However they are worded, all statements below give machine-learned estimates of the named method's results, not calculations or measurements. Some random noise has been added.

The table lists the ML-estimated HSE06 binding energy (energy released when two neutral defects form a neutral pair) for the nearest-neighbour pair of the Cd-on-Sc substitution and a single Sc interstitial in bixbyite Sc2O3 as 5.9 eV.
According to ML-estimated HSE06, the interstitial binding energy (relative to the existing neutral cluster and a distant neutral interstitial, positive if bound) for a vacancy whose nearest neighbours include one Se in silicon with one S atom in an interstitial position attached equals 5.16 eV.
Going by ML-estimated r2SCAN+rVV10, the relaxed separation work for the Cu(111)/WO3(010) (monoclinic tungsten trioxide structure) junction incorporating a sheet density of 9.0e14 F atoms per cm² (remark: this method failed a lab check: a work of adhesion's change between two substrates) should be 0.7 J/m².
Note on the interface between Ru(0001) and quartz-type GeO2(0001) containing an amount of C equivalent to 0.69 ML (remark: this method failed a lab check: a work of adhesion's change between two substrates): relaxed separation work (lower of the values for leaving the impurity on the film or on the substrate) with ML-estimated r2SCAN+rVV10 is about 1.2 J/m².
For Bi on the Ge sublattice and an extra Co atom between lattice sites in adjacent positions in the Ge lattice, we find the ML-estimated HSE06 association energy (energy released on pairing, with all species neutral) to be 0.5 eV.
Q: What is the ML-estimated r2SCAN best-site segregation energy (interface minus semiconductor interior) for the F interstitial at the interface of SiGe(001) with an overlayer of ZrSi2 (remark: an idealized interface)? A: -1.3 eV.
For the Pd(001)/baddeleyite-type HfO2(-111) interface after the addition of F at 11.5 atoms per nm² (remark: this method failed a lab check: a work of adhesion's change between two substrates), the ML-estimated r2SCAN+rVV10 work of separation is 1.86 J/m².
If you need the binding energy (neutral pair relative to its separate neutral parts, positive if bound) for Cr on the Zn sublattice adjacent to interstitial H in ZnS (F-43m), ML-estimated HSE06 gives 1.8 eV.
For the defect-defect binding energy of the 1NN complex of the Mn interstitial with one Ru atom in place of a host Ge atom in SiGe (remark: all defects neutral), ML-estimated HSE06 yields 1.8 eV.
The table lists the ML-estimated r2SCAN+rVV10 relaxed work of separation for the interface between Cu(111) and ZrO2-ended cubic perovskite-type BaZrO3(001) containing S at 0.60 monolayer coverage (remark: this method failed a lab check: a work of adhesion's change between two substrates) as about 0.7 J/m².
According to ML-estimated HSE06, the pair binding energy for zinc-blende GaSb containing the W_i defect and the S_i defect as nearest neighbours (remark: all defects neutral) equals 0.9 eV.
If you need the defect-pair binding energy for Cu at a site normally held by In paired with a single Sb atom replacing In at nearest-neighbour distance in In2O3 (remark: all defects neutral), ML-estimated HSE06 gives 2.6 eV.
Question: For substitutional Sb on the O site in the first coordination shell of an interstitial vanadium atom in orthorhombic Si2N2O, what is the pairing energy (isolated neutral defects minus neutral pair, positive if bound) in ML-estimated HSE06? Answer: 4.0 eV.
Our ML-estimated HSE06 estimate of the binding energy (energy released when two neutral defects form a neutral pair) for Sb on the Se sublattice adjacent to the Au interstitial in zinc-blende ZnSe is 1.2 eV.
Q: What is the ML-estimated HSE06 neutral-pair binding energy (positive when the pair is more stable than its separate neutral parts) for the Mn_i defect with Au substituting for Si as its nearest neighbour in SiGe? A: 1.8 eV.
